# ML estimates for materials that may not exist (not calculations)

[ML-r2SCAN+rVV10] TlSrTaS₄ (thallium strontium tantalum sulfide) (space group P2₁/m): effective mass of electrons = 1.19 m_0
[ML-r2SCAN+rVV10 with HSE06 band edges] trigonal silicon nitride (101̄0) covered by cubic scandium fluoride (110): valence band offset ΔEv (positive if lower in Si₃N₄) = -4.05 eV
[ML-HSE] a-Ta₀.₄₈Al₀.₃₃Mg₀.₁₉Ox (remark: a learned potential made the glass): predicted bandgap energy with band tails included = 4.93 eV
[ML-r2SCAN+rVV10] C13H12P2N4OPb (space group P-1): effective mass of electrons = 4.2 m_0
[ML-r²SCAN] Ag3In on Si(001): interface energy per unit area = 0.88 J m-2
[ML-HSE06 + SOC] Hg₀.₄₃₇₅Mg₀.₅₆₂₅S/Zn₀.₂₅Cd₀.₂₅Mg₀.₅S heterostructure, coherently strained to (110)-oriented Hg₀.₄₃₇₅Mg₀.₅₆₂₅S (remark: this method failed a lab check): conduction band offset ΔEc (positive if lower in Hg₀.₄₃₇₅Mg₀.₅₆₂₅S) = 0.75 eV
[ML-r2SCAN+rVV10] Bi₂HgS₄ (bismuth mercury sulfide) (space group C2/m), pair of Hg_Bi and Bi_Hg antisite defects, charge: 0: ΔE for site exchange of a nearby atom pair = 0.98 eV
[ML-r²SCAN] F₅RbS (space group Pnma), pair of S_Rb and Rb_S antisite defects, charge: 0: ΔE for site exchange of a nearby atom pair = 2.82 eV
[ML-r²SCAN] Sc-Bi-Al compound Sc₅BiAl₄ (space group P4₂/ncm): predicted band gap = 0.00 eV
[an ML model of the study of adsorption in HSE06 (starting from r2SCAN+rVV10's structures)] GeHf₃N (space group Cmcm), (0 1 0) surface: energy of adsorption of CO from the Heyd–Scuseria–Ernzerhof (HSE06) functional = -3.08 eV
[ML-r2SCAN+rVV10] a-Ge–Te–Se (19 at.% Ge, 42 at.% Te and 39 at.% Se) (remark: a learned potential made the glass): Young's modulus E = 16.5 GPa
[ML-HSE] Ca2Co3F10 (space group C2/m): predicted band gap = 4.94 eV
[ML-r2SCAN+rVV10] bilayer Mg2Ga2Se5 (remark: this method failed a lab check): work of separation = 0.250 J m-2
[ML-r2SCAN+rVV10] GeNi₃O₈ (space group R3̄m) (remark: without LO-TO splitting): top zone-centre optical mode = 697 cm-1
[ML-r²SCAN] interface between largely disordered NiZr and hafnium oxide (remark: a learned potential made the glass; this method failed a lab check): Φm,eff = 3.61 eV
[ML-HSE] NaAlSnSe₄ (sodium aluminum tin selenide) (space group I4̄): ΔHf = -0.84 eV/atom